RbAlPH [P6₃mc, hexagonal] was studied in ML-DFT (r2SCAN), where its m*_DOS (electrons) equals 0.9 m_e.
Within ML-r²SCAN+rVV10, Ba₃Al₂As₄ [C2/c, monoclinic] is found to have a m*_DOS (electrons) of 1.6 m_e.
Within ML-r²SCAN+U, Fe₄C₂O₉ [P1̄, triclinic] is found to have a m*_DOS (electrons) of 12 m_e.
Within ML-r²SCAN+rVV10, NH₄PS₃ [Pbcm, orthorhombic] is found to have a m*_DOS (electrons) of 1.4 m_e.
Tl₂SnS₃ [P1̄, triclinic] was studied in ML-r²SCAN+rVV10, where its m*_DOS (electrons) equals 0.9 m_e.
Within ML-r²SCAN+rVV10, AgLuP₂S₆ [C2/c, monoclinic] is found to have a m*_DOS (electrons) of 2.4 m_e.
BaHf2TiN10 [Pnma] was studied in ML-r²SCAN+rVV10, where its m*_DOS (electrons) equals 3 m_e.
Within ML-DFT (r2SCAN), Ra2Zr3CdF18 [P-1] is found to have a m*_DOS (electrons) of 9 m_e.